formula; symmetry; functional; result
Ca3Ir2Pt7; R-3m; ML-DFT-r2SCAN; formation energy per atom -0.7 eV/atom
LiGaO2; R-3m; ML-DFT-HSE06; clamped-ion dielectric permittivity ε(∞) 3.4